Predictions of a model fitted to DFT for materials that may not exist (not first-principles results):

rhombohedral Hf2AuCo3 (space group R-3m) by ML-r2SCAN -> visible transmittance T_vis at a film thickness of 10 nm 18 %
cubic MgIr2P (space group Fm-3m) by ML-r2SCAN -> ΔE_f with SOC -0.3 eV/atom
tetragonal SrPd2AlCu (space group P4/nmm) by ML-r2SCAN -> E_coh with spin-orbit coupling 4.0 eV/atom
tetragonal InBP2 (space group P-4m2) by ML-r2SCAN -> maximum clamped-film piezoelectric constant e_31,f 0.11 C/m2